crystal, symmetry, case, theory, remark, ε(-/0) − E_v [eV]
Mg14Zn2Si7Sn8GeP32, I-4, P vacancy, ML-DD-RSH-CAM, further charges may be stable, 1.57